Learned estimates of DFT results for possibly hypothetical materials.

We ran ML-r²SCAN on YNiAu₂ in I4̄m2, tetragonal and found that its real permittivity ε′ at 633 nm is -1.3.
We ran ML-r2SCAN+rVV10 on BTe₈Mo₂W₂ in Pbam, orthorhombic and found that its S-wave velocity VS is 1.91 km/s.
When V₂IrPt₅ in Pbam, orthorhombic is calculated with ML-r²SCAN, the cohesive energy including spin-orbit coupling is 5.65 eV/atom.
We ran ML-r2SCAN+rVV10 on Pd₃Te₄ in R3̄m, rhombohedral and found that its reflectance at 633 nm is 76.1 %.
We ran ML-r²SCAN on Ba₈Zn₄PoO₁₅ in P1, triclinic and found that its C66 is 33.2 GPa.
When YHf₄AlC₃ in P3̄1m, trigonal is calculated with ML-r²SCAN, the Fermi-level density of states g(EF) in the presence of SOC is 0.353 per eV per atom.
We ran ML-r²SCAN on Sc₂Ni₃IrZr₄ in P4̄m2, tetragonal and found that its TMF is 49 K.
When a neutral O vacancy defect in MgRu₂O₆ in P4₂/mnm, tetragonal (in the oxygen-rich limit) is calculated with ML-r²SCAN, the unrelaxed defect formation energy is 3.65 eV.
We ran ML-r²SCAN on Ca2ZnAu2 in C2/m and found that its negative ratio of transverse to axial strain is 0.357.
When InS(SH) in Pnma, orthorhombic (for T = 300 K) is calculated with ML-r2SCAN+U, the median vg (heat carriers) is 2.21 km/s.
When Sc₂AgGaSe₅ in P3, trigonal (for T = 300 K) is calculated with ML-r2SCAN+rVV10, the median τ of heat-carrying phonons is 9.2 ps.
We ran ML-r²SCAN on LuPtSiN in P4/nmm and found that its C66 is 106.6 GPa.
We ran ML-r²SCAN on NbIr₅Ti₄ in P4/mmm, tetragonal and found that its imaginary part of the interband dielectric function at 0.75 eV is 27.4.
We ran ML-r²SCAN on CdNi₁₀SnAs₂ in P4/mmm, tetragonal and found that its imaginary part of the interband dielectric function at 3 eV is 9.1.
We ran ML-r²SCAN on MgB12N2 in C2/c (at 300 K) and found that its median vg (heat carriers) is 6.29 km/s.
We ran ML-r2SCAN shifted to the HSE06 gap on CsLiGeF₆ in P3m1, trigonal and found that its ordinary refractive index at 589 nm is 1.42.